Estimates, from a fitted model

Table. ML-estimated Debye temperature θ_D [K].
Gd0.25Dy0.75Ni0.72Bi1.91 | 181
ErAl12Sn4 | 314
Si3SbH9 | 213
Cmcm PrSi2Ni | 440
Fe0.87Rh1.13 | 373
P6_3/mmc GaHg2Zr3 | 264
HfCu2B2C | 444
ZrGaCu2 | 321
Nd2Se0.6O2.4 | 358
SrBi2Rh | 172
Sr3Eu2Al6Ge7 | 289
Fe7Sn3 | 294
CaRu2As2 | 309
DyAs2IO9 | 319
P0.94Al0.06Mn1.23Te3 | 153
AgZnTaO4 | 294